# Output of a DFT surrogate for possibly hypothetical materials (not first-principles results)

We ran ML-r2SCAN+rVV10 on 2L-WS2 (SG 160) (remark: this method failed a lab check) and found that its work of adhesion (W_ad) is 0.344 J/m².